Output of a DFT surrogate for real and hypothetical materials.

formula	symmetry	system	method	remark	result
Ca3HfZr2N6	C2/m, No. 12	Li on the Ca site	ML-r2SCAN with HSE06 band edges	further charges may be stable	(0/−) CTL above the VBM 0.0 eV
Ir13Ga12Ti16	Pm-3m	neutral Ir vacancy, Ir-rich	ML-r²SCAN	-	energy of formation 0.5 eV